Neural-network predictions (not simulated directly).

At the ML-DFT-HSE06 level, YZr2Pd2CuSb4 (space group Cc) shows a predicted bandgap energy of 0.6 eV.